Rough figures, taken from calculations and perturbed at random.

For reference, the approximate r2SCAN E_rel (lowest found at r = 4.53 Å, q = +1, zero at the nearest pair) for F on O's site next to Ti on Hf's site in HfSiO4 (I41/amd) is 0.07 eV.
In this work, the E_rel (lowest found at r = 4.52 Å, q = -1, zero at the nearest pair) for a B substitutional adjacent to a Ge substitutional in Si at the approximate r2SCAN level is about 0.09 eV.
Note that the approximate r2SCAN E_rel (lowest found at r = 5.45 Å, q = 0, zero at the nearest pair) for an Al substitutional adjacent to an As substitutional in Si is 0.59 eV.
The approximate r2SCAN functional places the E_rel (lowest found at r = 5.45 Å, q = +1, zero at the nearest pair) for Ga on Si's site next to Se on Si's site in diamond cubic Si (Fd-3m) at about 0.81 eV.
Question: For a Na atom occupying a Zn lattice site adjacent to a S atom occupying an O lattice site in ZnO, what is the E_rel (lowest found at r = 3.23 Å, q = -1, zero at the nearest pair) in approximate r2SCAN? Answer: -0.15 eV.
The E_rel (lowest found at r = 4.35 Å, q = +1, zero at the nearest pair) that approximate r2SCAN assigns to a P atom occupying a C lattice site adjacent to a Si-on-C antisite in 4H-SiC (No. 186) is about 0.00 eV.
Question: For a Ga-on-Zn antisite adjacent to a Mg atom occupying a Zn lattice site in InGaZnO4 (No. 10, alloy in an ordered configuration), what is the E_rel (lowest found at r = 4.68 Å, q = +1, zero at the nearest pair) in approximate r2SCAN? Answer: -0.26 eV.
At the approximate r2SCAN level, the E_rel (lowest found at r = 2.52 Å, q = -1, zero at the nearest pair) for an Al substitutional adjacent to a Si substitutional in diamond (C) is about -4.36 eV.
With the approximate r2SCAN functional, the E_rel (lowest found at r = 3.9 Å, q = 0, zero at the nearest pair) for a C atom occupying a N lattice site adjacent to a P atom occupying a Si lattice site in Si2N2O (No. 36) works out to about 0.75 eV.
System: a F atom occupying an O lattice site adjacent to a N atom occupying an O lattice site in ZrSiO4 (No. 141); functional: approximate r2SCAN; E_rel (lowest found at r = 4.93 Å, q = 0, zero at the nearest pair): about 0.39 eV.
The E_rel (lowest found at r = 4.03 Å, q = -2, zero at the nearest pair) that approximate r2SCAN assigns to N on O's site next to N on O's site in rhombohedral LaAlO3 (R-3c) is -0.20 eV.
Checked the approximate r2SCAN E_rel (lowest found at r = 5.45 Å, q = +2, zero at the nearest pair) for a Bi substitutional adjacent to a P substitutional in Si and got -0.22 eV.
The approximate r2SCAN value of the E_rel (lowest found at r = 4.7 Å, q = +3, zero at the nearest pair) for an Al atom occupying a Mg lattice site adjacent to a vacancy on the O sublattice in MgO is about -0.1 eV.
For reference, the approximate r2SCAN E_rel (lowest found at r = 4.71 Å, q = +1, zero at the nearest pair) for a P substitutional adjacent to a Sn substitutional in Ge is about 0.42 eV.
Result for a F atom occupying an O lattice site adjacent to a Zr atom occupying an In lattice site in cubic In2O3, approximate r2SCAN level, E_rel (lowest found at r = 4.28 Å, q = +2, zero at the nearest pair): -0.3 eV.
